Machine-learning estimates, not calculations

crystalline InGaZnO4, with Ga and Zn ordered in rows, nearest-neighbour pair of the N_i defect and the Zn interstitial
functional: surrogate HSE06
binding energy when E_F lies at the valence band's top: -1.59 eV

monoclinic ZrO2, Be_Zr-C_i pair
functional: estimated HSE06
remark: shallow levels aren't counted
E(-1/-2) − E_VBM: 3.87 eV

hexagonal GaN, Na substituting for Ga in the first coordination shell of a single Mg atom replacing Ga
functional: ML-estimated HSE06
defect-pair binding energy for Mg_Ga(-1) + Na_Ga(0) → Mg_Ga–Na_Ga(-1): 0.25 eV

rhombohedral LaAlO3, Ti on the La site beside Hf on the Al site
functional: estimated HSE06
remark: shallow levels aren't counted
transition level above valence band (+1/0): 4.3 eV

HfZrO4 (Pc), Ca on Zr's site next to La on Zr's site, an ordered alloy
functional: ML-HSE06
remark: shallow levels aren't counted
transition level above valence band (+1/0): 0.63 eV

zinc-blende GaP, Zn on Ga's site next to Zr on Ga's site
functional: estimated HSE06
defect-pair binding energy for Zn_Ga(-1) + Zr_Ga(0) → Zn_Ga–Zr_Ga(-1): 0.11 eV

GeO2 (P42/mnm), N migration by the vacancy mechanism, rutile, on O's site, paired with a vacancy of O, charge -1
functional: ML-predicted r2SCAN
migration enthalpy: 3.65 eV

CaF2 (Fm-3m), V_F defect directly beside the K interstitial
functional: ML-predicted HSE06
pair binding energy at total charge +2: -0.3 eV

Ge, +2 state of mobile interstitial Si, diamond-cubic
functional: ML-r2SCAN
activation energy for migration: 1.07 eV

In0.5Ga0.5As, with In and Ga in alternate (001) planes (the real alloy is mostly random), interstitial B atom in charge state +3
functional: ML-estimated HSE06
activation energy for migration: 1.29 eV

2H-WS2 (P63/mmc), Zn-on-W substitution adjacent to O substituting for S
functional: surrogate HSE06
remark: shallow levels aren't counted
position of the 0/-1 level above the VBM: 0.3 eV

zinc-blende InP, 0 state of mobile interstitial Pt
functional: ML-r2SCAN
migration energy: 0.73 eV

Sc2O3, 0 state of Ge in interstitial configuration, bixbyite
functional: surrogate r2SCAN
migration barrier: 1.05 eV

monoclinic HfO2, Al on Hf's site next to interstitial Cu
functional: estimated HSE06
binding energy (positive if they attract) (between neutral defects): 5.22 eV

4H-SiC (P63mc), Ga_C substitution next to a P_C substitution
functional: ML-estimated HSE06
neutral complex dissociation energy: 2.32 eV

2H-MoS2, interstitial C next to interstitial Ni
functional: estimated HSE06
remark: shallow levels aren't counted
position of the 0/-1 level above the VBM: 1.19 eV

ZrSiO4, +3 state of Br_O + V_O complex, zircon-type
functional: ML-HSE06
activation energy for migration: 2.91 eV

wurtzite AlN, single Re atom replacing Al immediately neighbouring a single O interstitial
functional: ML-HSE06
binding energy evaluated at mid-gap: 1.97 eV

diamond cubic silicon, complex of nitrogen in an interstitial position and vanadium in an interstitial position
functional: surrogate HSE
binding energy for (N_i–vanadium_i)^0 from N_i^-1 + vanadium_i^+1 (energy released on pairing): 2.29 eV

orthorhombic Si2N2O, interstitial Ag [+2]
functional: ML-r2SCAN
migration barrier: 0.67 eV

α-quartz SiO2, Nb_Si-Sc_Si complex
functional: ML-predicted HSE06
remark: shallow levels aren't counted
transition level above valence band (-1/-2): 6.82 eV

rutile SnO2 (P42/mnm), Ta_Sn substitution beside a Ca_Sn substitution
functional: surrogate HSE06
charge-neutral pair binding energy: 2.95 eV

sphalerite-type CdTe, nearest-neighbor pair of Si in place of one Cd atom and a Mg atom occupying a Cd site
functional: ML-estimated HSE06
reaction energy gain for Mg_Cd(0) + Si_Cd(+2) → Mg_Cd–Si_Cd(+2): 0.09 eV

rutile TiO2, diffusing Ni interstitials in charge state 0
functional: surrogate HSE06
migration barrier: 0.52 eV